crystal & symmetry & method & remark & highest Γ-point phonon frequency [cm^-1] \\
\hline
In2(Ge2H2O4)(Ge2O4) & P21/c & ML-r²SCAN+rVV10 & without LO-TO splitting & 2516 \\
Y3AlO & Pm-3m & ML-r²SCAN+rVV10 & without LO-TO splitting & 411 \\
ThU4O10 & C2 & ML-r²SCAN+U & without LO-TO splitting & 581 \\
BaAgBiS3 & P21/m & ML-r²SCAN+rVV10 & without LO-TO splitting & 260 \\
WCo2O(BO3)2 & R32 & ML-r²SCAN+U & without LO-TO splitting & 1331 \\
MgGa2H2F6 & C2/m & ML-r2SCAN meta-GGA & without LO-TO splitting & 2157 \\
neodymium vanadate & P21/c & ML-r2SCAN meta-GGA & without LO-TO splitting & 921 \\
Mg2Ga8FeRuRh2 & R3 & ML-r2SCAN meta-GGA & without LO-TO splitting & 304 \\
silver thioarsenate & Pmn21 & ML-r2SCAN meta-GGA & without LO-TO splitting & 387 \\
Cs3NaPr3GdTe8 & R-3m & ML-r²SCAN+rVV10 & without LO-TO splitting & 162 \\
Cu2ZrSeS2 & C2/m & ML-r²SCANh & without LO-TO splitting & 361 \\
CsSc2ZrTe2 & P4/mmm & ML-r2SCAN meta-GGA & without LO-TO splitting & 237 \\
Li2Ba2US5 & C2/m & ML-r2SCAN meta-GGA & without LO-TO splitting & 420 \\
In2Ga5Sb2As4P & P-1 & ML-HSE06+D3 & without LO-TO splitting & 325 \\
La3Cu4Sb4O2 & I4/mmm & ML-r2SCAN meta-GGA & without LO-TO splitting & 348 \\
cesium niobate & Fd-3m & ML-r²SCANh & without LO-TO splitting & 870 \\